- amorphous Ta70Y30 oxide: ML-r²SCAN+rVV10 (remark: a learned potential made the glass) formation energy -3.28 eV atom⁻¹
- Cu5Cd2Se7 in C2, (112) surface: ML-r2SCAN surface energy 0.40 J/m²
- Al5 Ga5 Si1 in P$\bar{6}$m2, no. 187: ML-r2SCAN G 18.3 GPa
- LiZn2BS4 in I-42m, Li vacancy: ML-HSE06 (remark: further charges may be stable) trap level E$_t$ − E$_v$ (+/0) 0.23 eV